Machine-learning estimates, not calculations

| compound | symmetry | case | theory | remark | result |
|---|---|---|---|---|---|
| rhombohedral perovskite LaAlO3 | - | Si_Al–Nb_La center | ML-predicted HSE06 | shallow levels aren't counted | transition level above valence band (+1/0) 4.87 eV |
| ZrSiO4 | I41/amd | vanadium migration by the interstitial mechanism, zircon-type, charge +3 | ML-predicted r2SCAN | - | migration barrier 0.63 eV |
| monoclinic HfO2 | P2_1/c | V_O–Fe_Hf center | ML-predicted HSE06 | shallow levels aren't counted | transition level above valence band (-1/-2) 4.64 eV |
| bixbyite Sc2O3 | Ia-3 | Zr hopping between interstitial positions, charge state +4 | ML-predicted HSE06 | - | migration barrier 2.32 eV |
| 4H-SiC | P6_3mc | N_i–Mg_Si center | surrogate HSE06 | - | binding energy (positive if they attract) (Mg_Si(-1) + N_i(0) → Mg_Si–N_i(-1)) 1.82 eV |
| wurtzite ZnO | P6_3mc | Ni hopping between interstitial positions, charge state +3 | surrogate r2SCAN | - | migration barrier 0.96 eV |
| hafnon (HfSiO4) | - | Nb_Hf–C_Si center | ML-HSE06 | shallow levels aren't counted | transition level above valence band (-1/-2) 5.92 eV |
| wurtzite GaN | P63mc | Zn on Ga's site next to interstitial Na | estimated HSE06 | - | binding energy (positive if they attract) (between neutral defects) 3.57 eV |
| monoclinic ZrO2 | - | N_i–N_O center | estimated HSE06 | - | binding energy (positive if they attract) (between neutral defects) 2.35 eV |
| ordered zincblende InGaAs2 | P-4m2 | Al hopping between interstitial positions, charge state +1 | ML-predicted r2SCAN | - | migration barrier 0.95 eV |
| cubic Y2O3 | Ia-3 | W_Y–Ca_Y center | estimated HSE06 | - | binding energy (positive if they attract) (Ca_Y(-1) + W_Y(+3) → Ca_Y–W_Y(+2)) 0.98 eV |
| zinc-blende SiGe | F-43m | Ga on Si's site next to interstitial Li, an ordered alloy | ML-estimated HSE06 | - | binding energy (positive if they attract) (Ga_Si(-1) + Li_i(+1) → Ga_Si–Li_i(0)) 0.43 eV |
| α-quartz SiO2 | - | V_Si–N_O center | ML-estimated HSE06 | shallow levels aren't counted | transition level above valence band (0/-1) 3.77 eV |
| c-In2O3 | - | Li_i–W_In center | ML-estimated HSE06 | - | binding energy (positive if they attract) (Fermi level at the host's own trapped hole's level) -0.97 eV |
| ZB GaAs | - | Sn_Ga–Nb_Ga center | ML-estimated HSE06 | - | binding energy (positive if they attract) (Nb_Ga(+2) + Sn_Ga(+1) → Nb_Ga–Sn_Ga(+3)) -0.55 eV |
| monoclinic Ga2O3 | - | Co_i–Be_Ga center | surrogate HSE06 | - | binding energy (positive if they attract) (Be_Ga(-1) + Co_i(+2) → Be_Ga–Co_i(+1)) 1.63 eV |
| wurtzite AlN | P63mc | Ca on Al's site next to interstitial Co | estimated HSE06 | - | binding energy (positive if they attract) (Ca_Al(-1) + Co_i(0) → Ca_Al–Co_i(-1)) 0.45 eV |
| 2H-MoS2 | - | Cl_i–Re_Mo center | estimated HSE06 | - | binding energy (positive if they attract) (Re_Mo(0) + Cl_i(0) → Re_Mo–Cl_i(0)) 0.66 eV |
| cubic CdTe | - | Re_Cd–Br_Te center | ML-predicted HSE06 | - | binding energy (positive if they attract) (Fermi level at the valence band's top) -0.2 eV |
| ZB InP | - | C_i–Sn_In center | estimated HSE06 | - | binding energy (positive if they attract) (Sn_In(+1) + C_i(+2) → Sn_In–C_i(+3)) -0.58 eV |
| rocksalt MgO | - | Ge_Mg–C_Mg center | estimated HSE06 | shallow levels aren't counted | transition level above valence band (-1/-2) 5.41 eV |
| HfZrO4 | Pc | Li_Zr–Ga_Zr center, chemically ordered alloy | estimated HSE06 | shallow levels aren't counted | transition level above valence band (-1/-2) 1.46 eV |
| InGaZnO4 | P2/m | Li on In's site next to Sn on In's site, an ordered alloy | estimated HSE06 | - | binding energy (positive if they attract) (Li_In(0) + Sn_In(+1) → Li_In–Sn_In(+1)) 0.16 eV |
| cubic ZnS | - | Cl_S–Cl_S center | ML-predicted HSE06 | - | binding energy (positive if they attract) (Cl_S(+1) + Cl_S(+1) + 2 e⁻ → Cl_S–Cl_S(0)) 0 eV |
| zincblende GaSb | - | Sn_Ga–Sc_Ga center | estimated HSE06 | - | binding energy (positive if they attract) (Sc_Ga(0) + Sn_Ga(+1) → Sc_Ga–Sn_Ga(+1)) 0 eV |
| zincblende AlAs | F-43m | Ar hopping between interstitial positions, charge state 0 | surrogate r2SCAN | - | migration barrier 1.13 eV |
| diamond-cubic Ge | - | Li_i–As_Ge center | ML-HSE06 | - | binding energy (positive if they attract) (As_Ge(+1) + Li_i(+1) → As_Ge–Li_i(+2)) -0.33 eV |
| rutile SnO2 | P4_2/mnm | Sn_i–Se_O center | ML-estimated HSE06 | - | binding energy (positive if they attract) (Fermi level at mid-gap) 0.5 eV |
| diamond (C) | - | Mg_C–In_C center | estimated HSE06 | shallow levels aren't counted | transition level above valence band (+1/0) 0.85 eV |
| α-quartz GeO2 | P3121 | Se on O's site next to Y on Ge's site | ML-predicted HSE06 | - | binding energy (positive if they attract) (between neutral defects) 1.48 eV |
| ceria (CeO2) | Fm-3m | Li on Ce's site next to interstitial H | estimated HSE06 | shallow levels aren't counted | transition level above valence band (0/-2) 1.35 eV |
| θ-Al2O3 | C2/m | Ag hopping between interstitial positions, charge state 0 | ML-estimated HSE06 | - | migration barrier 0.23 eV |